Output of a DFT surrogate for possibly hypothetical materials (not calculations):

Compound, Symmetry, System, Method, Remark, Result
TiGa3CN3, No. 31, -, ML-G0W0 with spin-orbit coupling, -, predicted energy gap 3.47 eV
TlHg2ScNb2O9, P-3m1, (10-12) surface, an ML model of the study of adsorption in HSE06 (starting from r2SCAN's structures), -, S adsorption energy (HSE06) 0.77 eV
MgCdSi2P4, I-4, (100) surface, ML-DFT (r2SCAN), -, VBM depth below vacuum 5.25 eV
VSn2TlF8, No. 2, -, ML-r2SCAN+U, without LO-TO splitting, maximum zone-center phonon frequency (no LO-TO splitting) 522 cm⁻¹